Machine-learning estimates, not calculations

[estimated r2SCAN+rVV10] film of Ti2C(100) on Mo2N(001): work of separation = 5.16 J/m²
[estimated r2SCAN+rVV10] I4/mmm Na2HgO2(001) on Pnma PbBr2(001): work of separation = 0.26 J/m²
[estimated r2SCAN+rVV10] film of Zr5Te6(10-10) on InSiTe3(0001) (remark: this method failed a lab check: work of separation): work of separation = 0.36 J/m²
[estimated r2SCAN+rVV10] film of YP(100) on Rh2P(110): work of separation = 1.83 J/m²
[estimated r2SCAN+rVV10] film of Mo(110) on YbHg(111): work of separation = 2.57 J/m²
[estimated r2SCAN+rVV10] CoAl(110) on Ti-ended CaTiO3(010) (orthorhombic perovskite structure) (remark: this method failed a lab check: a work of adhesion's change between two substrates): work of separation = 1.56 J/m²
[estimated r2SCAN+rVV10] film of Hf3Si2(111) on Mo(111): work of separation = 4.4 J/m²
[estimated r2SCAN+rVV10] Fm-3m Na2S(111) on F-43m ZnSe(111)A: work of separation = 0.58 J/m²